AgOTeY [No. 4] by ML-HSE -> estimated band gap including spin-orbit coupling 1.9 eV
Ga5HfIr2 [No. 139] by ML-r²SCAN -> estimated band gap including spin-orbit coupling 0.0 eV
Ac2F2O9Rb2Se3 [No. 8] by ML-HSE -> estimated band gap including spin-orbit coupling 5.7 eV
Cd2GaNaTe4 [No. 31] by ML-r2SCAN+rVV10 -> estimated band gap including spin-orbit coupling 1.4 eV
AlBaGeH [No. 156] by ML-HSE -> estimated band gap including spin-orbit coupling 1.2 eV
Ba2Li2NiO2Se2 [I4/mmm] by ML-HSE -> estimated band gap including spin-orbit coupling 2.1 eV
FrMoO9Se2 [No. 166] by ML-r²SCAN -> estimated band gap including spin-orbit coupling 0.8 eV
GaNbPdZr [No. 216] by ML-r²SCAN -> estimated band gap including spin-orbit coupling 0.0 eV